Surrogate-model predictions

Within ML-estimated r2SCAN+rVV10, TiSi<sub>2</sub> (010) [Cmcm]/LaSF (001) [P4/nmm] (remark: this method failed a lab check: work of separation) is found to have an interface separation energy of 1.25 J m⁻².
Within ML-estimated r2SCAN+rVV10, NdS (100) [Fm-3m]/SrRuO<sub>3</sub> (100) [Pnma] is found to have an interface separation energy of 2.27 J m⁻².
P4/mcc NbTe4(100) on P63/mmc TiSe(10-10) was studied in ML-estimated r2SCAN+rVV10, where its interface separation energy equals 1.06 J m⁻².
Within ML-estimated r2SCAN+rVV10, BaNbO<sub>3</sub> (111) [Pm-3m]/Ni<sub>3</sub>Se<sub>2</sub> (10-11) [R32] is found to have an interface separation energy of 2.27 J m⁻².
Ba (110) in contact with ZnGa<sub>2</sub>O<sub>4</sub> (001) was studied in ML-estimated r2SCAN+rVV10 (remark: this method failed a lab check: a work of adhesion's change between two substrates), where its work of interfacial separation per unit area equals 1.67 J m⁻².
NaErS<sub>2</sub> (0001) [R-3m]/Al<sub>5</sub>C<sub>3</sub>N (0001) [P6<sub>3</sub>/mmc] was studied in ML-estimated r2SCAN+rVV10, where its interface separation energy equals 0.33 J m⁻².
Pb (001) in contact with YAlO<sub>3</sub> (100) was studied in ML-estimated r2SCAN+rVV10 (remark: this method failed a lab check: a work of adhesion's change between two substrates), where its work of interfacial separation per unit area equals 0.56 J m⁻².
YGe<sub>3</sub> (001) [Cmcm]/K<sub>2</sub>SnCl<sub>6</sub> (111) [Fm-3m] was studied in ML-estimated r2SCAN+rVV10 (remark: this method failed a lab check: work of separation), where its interface separation energy equals 0.52 J m⁻².